# Predictions of a model fitted to DFT for possibly hypothetical materials (not simulated directly)

the Sr₀.₅Ca₀.₅Hf₀.₅Sn₀.₅O₃–SrSnO₃ heterointerface, coherently strained to (001)-oriented PbSnO₃ was studied in an ML model of a dielectric-dependent hybrid+SOC (remark: this method failed a lab check), where its hole barrier from the first layer into the second equals -0.03 eV.
the BiScO₃–PbTiO₃ heterointerface, coherently strained to (001)-oriented Ba₀.₅Ca₀.₅TiO₃ was studied in an ML model of a dielectric-dependent hybrid+SOC (remark: this method failed a lab check), where its hole barrier from the first layer into the second equals -0.21 eV.
the β-Al₀.₂₅In₀.₅Ga₁.₂₅O₃–β-Ga₁.₇₅Al₀.₂₅O₃ heterointerface, coherently strained to (2̄01)-oriented β-Ga₂O₃ was studied in an ML model of a dielectric-dependent hybrid+SOC (remark: this method failed a lab check), where its hole barrier from the first layer into the second equals 0.38 eV.
Within an ML model of a dielectric-dependent hybrid+SOC, the β-Al₀.₇₅In₀.₅Ga₀.₇₅O₃–β-Al₁.₅In₀.₂₅Ga₀.₂₅O₃ heterointerface, coherently strained to (2̄01)-oriented β-Al₁.₂₅In₀.₂₅Ga₀.₅O₃ (remark: this method failed a lab check) is found to have a hole barrier from the first layer into the second of 0.52 eV.
AgNbO3/KTaO3 on KNbO3(001) was studied in an ML model of a dielectric-dependent hybrid+SOC (remark: this method failed a lab check), where its hole barrier from the first layer into the second equals 0.85 eV.
Within an ML model of a dielectric-dependent hybrid+SOC, the LaLu₀.₅Al₀.₅O₃–Ca₀.₅Pb₀.₅Zr₀.₅Sn₀.₅O₃ heterointerface, coherently strained to (001)-oriented SrHfO₃ (remark: this method failed a lab check) is found to have a hole barrier from the first layer into the second of -0.51 eV.
the Ag₀.₅K₀.₅NbO₃–BaSnO₃ heterointerface, coherently strained to (001)-oriented BaZrO₃ was studied in an ML model of a dielectric-dependent hybrid+SOC (remark: this method failed a lab check), where its hole barrier from the first layer into the second equals 0.79 eV.
KNb0.75Sb0.25O3/KNbO3 on BiScO3(001) was studied in an ML model of a dielectric-dependent hybrid+SOC (remark: this method failed a lab check), where its hole barrier from the first layer into the second equals -0.21 eV.
Within an ML model of a dielectric-dependent hybrid+SOC, the Sr₀.₅Pb₀.₅Zr₀.₇₅Ti₀.₂₅O₃–SrHfO₃ heterointerface, coherently strained to (001)-oriented SrSnO₃ (remark: this method failed a lab check) is found to have a hole barrier from the first layer into the second of 1.34 eV.
Within an ML model of a dielectric-dependent hybrid+SOC, the CaSnO₃–La₀.₅Bi₀.₅Al₀.₂₅Sc₀.₇₅O₃ heterointerface, coherently strained to (001)-oriented CaZrO₃ (remark: this method failed a lab check) is found to have a hole barrier from the first layer into the second of -1.53 eV.
the LaY₀.₅Al₀.₅O₃–KSb₀.₅Ta₀.₅O₃ heterointerface, coherently strained to (001)-oriented BaHf₀.₂₅Ti₀.₇₅O₃ was studied in an ML model of a dielectric-dependent hybrid+SOC (remark: this method failed a lab check), where its hole barrier from the first layer into the second equals 0.26 eV.
β-In0.25Ga1.75O3/β-Al1.25Ga0.75O3 on β-AlGaO3(−201) was studied in an ML model of a dielectric-dependent hybrid+SOC (remark: this method failed a lab check), where its hole barrier from the first layer into the second equals 0.51 eV.
Within an ML model of a dielectric-dependent hybrid+SOC, the β-Al₁.₂₅In₀.₅Ga₀.₂₅O₃–β-Ga₁.₇₅In₀.₂₅O₃ heterointerface, coherently strained to (2̄01)-oriented β-Al₀.₂₅In₀.₅Ga₁.₂₅O₃ (remark: this method failed a lab check) is found to have a hole barrier from the first layer into the second of -0.10 eV.
PbHf0.25Sn0.75O3/Sr0.5Pb0.5HfO3 on GdScO3(001) was studied in an ML model of a dielectric-dependent hybrid+SOC (remark: this method failed a lab check), where its hole barrier from the first layer into the second equals -0.27 eV.
Within an ML model of a dielectric-dependent hybrid+SOC, Sr0.5Ca0.5SnO3/LaAlO3 on YLuO3(001) (remark: this method failed a lab check) is found to have a hole barrier from the first layer into the second of -0.81 eV.
NaSbO3/LaAl0.5In0.5O3 on LaAl0.5Ga0.5O3(001) was studied in an ML model of a dielectric-dependent hybrid+SOC (remark: this method failed a lab check), where its hole barrier from the first layer into the second equals -0.89 eV.
Ba0.5Pb0.5TiO3/CaHf0.75Ge0.25O3 on KTa0.5Nb0.5O3(001) was studied in an ML model of a dielectric-dependent hybrid+SOC (remark: this method failed a lab check), where its hole barrier from the first layer into the second equals 1.29 eV.
the β-Al₀.₅In₀.₂₅Ga₁.₂₅O₃–β-AlGa₀.₅In₀.₅O₃ heterointerface, coherently strained to (010)-oriented β-Al₁.₅Ga₀.₅O₃ was studied in an ML model of a dielectric-dependent hybrid+SOC (remark: this method failed a lab check), where its hole barrier from the first layer into the second equals 0.12 eV.
Within an ML model of a dielectric-dependent hybrid+SOC, the LaY₀.₇₅Al₀.₂₅O₃–K₀.₅Na₀.₅Ta₀.₅Nb₀.₅O₃ heterointerface, coherently strained to (001)-oriented SrTiO₃ (remark: this method failed a lab check) is found to have a hole barrier from the first layer into the second of 0.12 eV.
the SrSn₀.₂₅Zr₀.₇₅O₃–CaHfO₃ heterointerface, coherently strained to (001)-oriented PrScO₃ was studied in an ML model of a dielectric-dependent hybrid+SOC (remark: this method failed a lab check), where its hole barrier from the first layer into the second equals -0.19 eV.
Within an ML model of a dielectric-dependent hybrid+SOC, the LaLu₀.₇₅Sc₀.₂₅O₃–Na₀.₅K₀.₅TaO₃ heterointerface, coherently strained to (001)-oriented KNbO₃ (remark: this method failed a lab check) is found to have a hole barrier from the first layer into the second of 0.46 eV.
AgNb0.75Sb0.25O3/CaSnO3 on SrTi0.25Ge0.75O3(001) was studied in an ML model of a dielectric-dependent hybrid+SOC (remark: this method failed a lab check), where its hole barrier from the first layer into the second equals 1.44 eV.
the β-Al₁.₂₅In₀.₅Ga₀.₂₅O₃–β-Al₀.₇₅In₀.₅Ga₀.₇₅O₃ heterointerface, coherently strained to (001)-oriented β-Ga₂O₃ was studied in an ML model of a dielectric-dependent hybrid+SOC (remark: this method failed a lab check), where its hole barrier from the first layer into the second equals -0.23 eV.
the LaScO₃–SrHfO₃ heterointerface, coherently strained to (001)-oriented Sr₀.₅Pb₀.₅TiO₃ was studied in an ML model of a dielectric-dependent hybrid+SOC (remark: this method failed a lab check), where its hole barrier from the first layer into the second equals 0.57 eV.
the AgNb₀.₂₅Ta₀.₇₅O₃–LaY₀.₅Al₀.₅O₃ heterointerface, coherently strained to (001)-oriented SrTiO₃ was studied in an ML model of a dielectric-dependent hybrid+SOC (remark: this method failed a lab check), where its hole barrier from the first layer into the second equals 0.88 eV.
Within an ML model of a dielectric-dependent hybrid+SOC, β-AlIn0.5Ga0.5O3/β-ScGaO3 on β-Ga2O3(001) (remark: this method failed a lab check) is found to have a hole barrier from the first layer into the second of 0.03 eV.
the CaTiO₃–PbGe₀.₅Ti₀.₅O₃ heterointerface, coherently strained to (001)-oriented PbSnO₃ was studied in an ML model of a dielectric-dependent hybrid+SOC (remark: this method failed a lab check), where its hole barrier from the first layer into the second equals -0.76 eV.
Within an ML model of a dielectric-dependent hybrid+SOC, the β-Ga₁.₅In₀.₅O₃–β-Ga₀.₇₅Al₁.₂₅O₃ heterointerface, coherently strained to (2̄01)-oriented β-Ga₂O₃ (remark: this method failed a lab check) is found to have a hole barrier from the first layer into the second of 0.59 eV.
the NaTaO₃–SrGe₀.₅Zr₀.₅O₃ heterointerface, coherently strained to (001)-oriented NdScO₃ was studied in an ML model of a dielectric-dependent hybrid+SOC (remark: this method failed a lab check), where its hole barrier from the first layer into the second equals 0.28 eV.
the LaSc₀.₇₅Al₀.₂₅O₃–NaSbO₃ heterointerface, coherently strained to (001)-oriented SrTiO₃ was studied in an ML model of a dielectric-dependent hybrid+SOC (remark: this method failed a lab check), where its hole barrier from the first layer into the second equals 0.80 eV.
Within an ML model of a dielectric-dependent hybrid+SOC, β-Al0.5In0.5GaO3/β-AlGaO3 on β-Al0.5Ga1.5O3(001) (remark: this method failed a lab check) is found to have a hole barrier from the first layer into the second of 0.42 eV.
the BaZrO₃–PbSnO₃ heterointerface, coherently strained to (001)-oriented BaSnO₃ was studied in an ML model of a dielectric-dependent hybrid+SOC (remark: this method failed a lab check), where its hole barrier from the first layer into the second equals -0.75 eV.